Q: What does ML-r²SCAN give for Al5Ge2 (Cmcm)?
A: The mean imaginary dielectric constant ε₂ due to interband transitions at wavelengths of 800 to 2500 nm is 76.2.

Q: What does ML-r²SCAN give for VRu6Zn5 (P4mm)?
A: The vm is 3.34 km/s.

Q: What does ML-r2SCAN+rVV10 give for B1 LiF(100)/chalcopyrite-type CuPN2(110)?
A: The interface dipole is -1.26 eV.

Task: estimate the ML-r²SCAN result for TbAgAl (Pnma).
Answer: electronic density of states at the Fermi level N(EF) 0.582 per eV per atom

Task: estimate the ML-r²SCAN result for ScGa5N4 (C2/m).
Answer: maximum ρλ over the transport axes 182 ×10⁻¹⁶ Ω m²

Q: What does ML-r2SCAN shifted to the HSE06 gap give for Rb3HPb4IF17 (C2/m)?
A: The theoretical maximum power conversion efficiency of a 0.5 μm thick solar cell from direct absorption is 0.0 %.

Task: estimate the ML-r²SCAN result for CaRhSn2 (Cmcm).
Answer: magnetic moment 0.000 Bohr magnetons per atom

Q: What does ML-r²SCAN give for Ba4In3Co3Pt24 (P4/mmm)?
A: The negative ratio of transverse to axial strain is 0.343.